Machine-learning estimates, not calculations

Task: estimate the estimated r²SCAN+rVV10 result for the rhombohedral RbYS$_2$ (10$\bar{1}$1)/trigonal MgAl$_2$C$_2$ (10$\bar{1}$1) interface.
Answer: work of separation W$_{sep}$ 0.59 J/m²